GaSiSe glass (atomic ratio Ga:Si:Se = 32:5:63) by ML-r2SCAN with HSE06's shift (remark: a learned potential made the glass; this method failed a lab check) → predicted Tauc bandgap Eg 1.70 eV
BaO2 (space group No. 15), F atom occupying an O lattice site by ML-r2SCAN with HSE06 band edges (remark: further charges may be stable) → ε(1+/0) − Ev 1.15 eV